{"formula": "Er3CuSnS7", "sg": "P6_3", "case": "interstitial Li atom, in the growth limit that most favours this defect", "xc": "ML-r2SCAN with HSE06 band edges", "remark": "further charges may be stable", "defect formation energy with EF halfway between the VBM and CBM [eV]": 0.87}
{"formula": "palladium sulfide (PdS)", "sg": "P4_2/m", "case": "interstitial Zn atom", "xc": "an ML model of the study of a defect (r2SCAN, against HSE06's band edges)", "remark": "further charges may be stable", "ΔEf of the defect at midgap under optimal growth conditions for its formation [eV]": 0.66}
{"formula": "K3GeBiSe7", "sg": "P-1", "case": "Br on the Se site, in the growth limit that most favours this defect", "xc": "ML-r2SCAN+rVV10 with HSE06 band edges", "remark": "further charges may be stable", "defect formation energy with EF halfway between the VBM and CBM [eV]": 0.81}
{"formula": "Zn2Sn2As3P", "sg": "C2", "case": "Sb on the Sn site, in the growth limit that most favours this defect", "xc": "ML-r2SCAN+rVV10 with HSE06 band edges", "remark": "further charges may be stable", "defect formation energy with EF halfway between the VBM and CBM [eV]": 0.82}
{"formula": "In3AlAs4", "sg": "I-42m", "case": "Cu on the In site, in the growth limit that most favours this defect", "xc": "ML-r2SCAN with HSE06 band edges", "remark": "further charges may be stable", "defect formation energy with EF halfway between the VBM and CBM [eV]": 1.31}
{"formula": "In2Te5", "sg": "Cc", "case": "Mg on In's site, in the growth that favours it most", "xc": "ML-r2SCAN with HSE06 band edges", "remark": "further charges may be stable", "defect formation energy with EF halfway between the VBM and CBM [eV]": 0.30}
{"formula": "CuVO3", "sg": "R-3", "case": "Si on the vanadium site", "xc": "an ML model of the study of a defect (r2SCAN, against HSE06's band edges)", "remark": "further charges may be stable", "ΔEf of the defect at midgap under optimal growth conditions for its formation [eV]": 1.58}
{"formula": "BaRh2Ge4S6", "sg": "Pbca", "case": "As on the S site, in the growth limit that most favours this defect", "xc": "ML-r2SCAN with HSE06 band edges", "remark": "further charges may be stable", "defect formation energy with EF halfway between the VBM and CBM [eV]": 0.64}
{"formula": "MnScO2", "sg": "P6_3/mmc", "case": "F on the O site, in the growth limit that most favours this defect", "xc": "ML-r2SCAN with HSE06 band edges", "remark": "further charges may be stable", "defect formation energy with EF halfway between the VBM and CBM [eV]": 1.24}
{"formula": "PbSn2F6", "sg": "P-1", "case": "F vacancy, in the growth that favours it most", "xc": "ML-r2SCAN+rVV10 with HSE06 band edges", "remark": "further charges may be stable", "defect formation energy with EF halfway between the VBM and CBM [eV]": 0.58}
{"formula": "cadmium selenide (CdSe)", "sg": "P6_3mc", "case": "interstitial H atom", "xc": "an ML model of the study of a defect (r2SCAN, against HSE06's band edges)", "remark": "further charges may be stable", "ΔEf of the defect at midgap under optimal growth conditions for its formation [eV]": 1.42}
{"formula": "Cd3ZnTe4", "sg": "P6_3mc", "case": "N on the Te site, in the growth limit that most favours this defect", "xc": "ML-r2SCAN with HSE06 band edges", "remark": "further charges may be stable", "defect formation energy with EF halfway between the VBM and CBM [eV]": 2.45}
{"formula": "MgHgSe2", "sg": "P3m1", "case": "Se vacancy, in the growth that favours it most", "xc": "ML-r2SCAN+rVV10 with HSE06 band edges", "remark": "further charges may be stable", "defect formation energy with EF halfway between the VBM and CBM [eV]": 1.16}
{"formula": "BeCN2", "sg": "P2_1/c", "case": "interstitial Cu atom", "xc": "an ML model of the study of a defect (r2SCAN, against HSE06's band edges)", "remark": "further charges may be stable", "ΔEf of the defect at midgap under optimal growth conditions for its formation [eV]": 2.72}
{"formula": "Mg2SnSiP4", "sg": "I-4", "case": "As on Si's site", "xc": "an ML model of the study of a defect (r2SCAN+rVV10, against HSE06's band edges)", "remark": "further charges may be stable", "ΔEf of the defect at midgap under optimal growth conditions for its formation [eV]": 1.30}
{"formula": "GeMoS4", "sg": "Amm2", "case": "interstitial S, in the growth that favours it most", "xc": "ML-r2SCAN+rVV10 with HSE06 band edges", "remark": "further charges may be stable", "defect formation energy with EF halfway between the VBM and CBM [eV]": 1.82}